Predictions of a model fitted to DFT for possibly hypothetical materials (not first-principles results):

According to ML-r2SCAN shifted to the HSE06 gap, Na$_{2}$S$_{6}$TiV$_{2}$ (P-1) has a zero-frequency electronic refractive index of 3.03.

At the ML-r2SCAN level, Al$_{2}$Mg$_{2}$Rh$_{3}$ (C2/m) shows a ρ$_{0λ}$ along the best axis of 11.5 ×10⁻¹⁶ Ω m².